WSeS (tungsten sulfide selenide) (#7), temperature: 300 / ML-r²SCAN+D4 / lattice contribution to the thermal conductivity at 300 K (directional average, single isotope per element, r2SCAN + BTE) 55 W/(m·K)
AgAlIn₂Sb₂Te₂ (#35), temperature: 300 / ML-DFT-r2SCAN / lattice contribution to the thermal conductivity at 300 K (directional average, single isotope per element, r2SCAN + BTE) 2.79 W/(m·K)
Ca4InGa2HS8 (P1), temperature: 300 / ML-DFT-r2SCAN / lattice contribution to the thermal conductivity at 300 K (directional average, single isotope per element, r2SCAN + BTE) 0.96 W/(m·K)
KZn4Sb3O12 (R3) / ML-DFT-r2SCAN / lattice contribution to the thermal conductivity at 300 K (directional average, single isotope per element, r2SCAN + BTE) 5.5 W/(m·K)
AgInSe₄Sn (#82), at T = 300 K / ML-r²SCAN+rVV10 / κ_L (isotopically pure) 1.88 W/(m·K)
Ca₁₀K₄O₂₇W₅ (#12) / ML-DFT-r2SCAN / lattice contribution to the thermal conductivity at 300 K (directional average, single isotope per element, r2SCAN + BTE) 2.81 W/(m·K)
Cs3LaSb2Te6 (C2/m), at 300 K / ML-DFT-r2SCAN / κ_L (isotopically pure) 0.64 W/(m·K)
Sr₂Si (distrontium silicide) (#62) / ML-DFT-r2SCAN / lattice contribution to the thermal conductivity at 300 K (directional average, single isotope per element, r2SCAN + BTE) 1.56 W/(m·K)
CoF₄Ni (#65), at T = 300 K / ML-r²SCAN+U / κ_L (isotopically pure) 13.3 W/(m·K)
FeNaSe₆Si₂ (#142) / ML-r²SCAN+rVV10 / lattice contribution to the thermal conductivity at 300 K (directional average, single isotope per element, r2SCAN + BTE) 0.64 W/(m·K)
AlMg₂NP (#1) / ML-DFT-r2SCAN / lattice contribution to the thermal conductivity at 300 K (directional average, single isotope per element, r2SCAN + BTE) 6.2 W/(m·K)
KN₂₁P₁₂Sr (#74), at T = 300 K / ML-DFT-r2SCAN / κ_L (isotopically pure) 10.2 W/(m·K)
Fe₉Ge₄S₁₆Si₃ (#4), at T = 300 K / ML-r²SCAN+rVV10 / κ_L (isotopically pure) 3.5 W/(m·K)
Co₃NbO₁₆P₄ (#6), at T = 300 K / ML-r²SCAN+U / κ_L (isotopically pure) 4.7 W/(m·K)
MgO₄SiZn (#62), at T = 300 K / ML-r²SCAN+U / κ_L (isotopically pure) 5.5 W/(m·K)
HLi₇S₁₅SeV₈ (#12), temperature: 300 / ML-r²SCAN+rVV10 / lattice contribution to the thermal conductivity at 300 K (directional average, single isotope per element, r2SCAN + BTE) 4.3 W/(m·K)
Ca₃O₁₂Si₃Y₂ (#142), at T = 300 K / ML-DFT-r2SCAN / κ_L (isotopically pure) 3.3 W/(m·K)
BBaLiO₆Y₂ (#129), at T = 300 K / ML-DFT-r2SCAN / κ_L (isotopically pure) 3.7 W/(m·K)
Li2SiO3 (Cmc21), at 300 K / ML-r²SCAN+rVV10 / κ_L (isotopically pure) 14.5 W/(m·K)
V2Mg3Se8 (Pbam) / ML-r²SCAN+rVV10 / lattice contribution to the thermal conductivity at 300 K (directional average, single isotope per element, r2SCAN + BTE) 2.06 W/(m·K)
Cu₆HfHg₄In₂S₁₂ (#1) / ML-DFT-r2SCAN / lattice contribution to the thermal conductivity at 300 K (directional average, single isotope per element, r2SCAN + BTE) 0.75 W/(m·K)
CaPa2Mo2WSe5S4 (P-1), at 300 K / ML-r²SCAN+rVV10 / κ_L (isotopically pure) 2.74 W/(m·K)
Ba2PtO4 (Pbam) / ML-DFT-r2SCAN / lattice contribution to the thermal conductivity at 300 K (directional average, single isotope per element, r2SCAN + BTE) 5.7 W/(m·K)
LiAlSiO4 (Pnma), at 300 K / ML-DFT-r2SCAN / κ_L (isotopically pure) 9.4 W/(m·K)
CaCu₂Se₄Si (#31), at T = 300 K / ML-DFT-r2SCAN / κ_L (isotopically pure) 1.18 W/(m·K)
Eu₂OTe (#122), at T = 300 K / ML-DFT-r2SCAN / κ_L (isotopically pure) 2.21 W/(m·K)
BaF₂MnO₄P (#14), at T = 300 K / ML-r²SCAN+U / κ_L (isotopically pure) 1.41 W/(m·K)
KInP2O7 (P21/c), at 300 K / ML-DFT-r2SCAN / κ_L (isotopically pure) 1.10 W/(m·K)
ZnGeSiO5 (Pm), at 300 K / ML-DFT-r2SCAN / κ_L (isotopically pure) 8.6 W/(m·K)
Mg3CdTa2O9 (P-3m1) / ML-DFT-r2SCAN / lattice contribution to the thermal conductivity at 300 K (directional average, single isotope per element, r2SCAN + BTE) 5.4 W/(m·K)
CdMg₂Te₃ (#9) / ML-r²SCAN+rVV10 / lattice contribution to the thermal conductivity at 300 K (directional average, single isotope per element, r2SCAN + BTE) 4.7 W/(m·K)
BeHgMg₂S₄ (#121), at T = 300 K / ML-DFT-r2SCAN / κ_L (isotopically pure) 4.7 W/(m·K)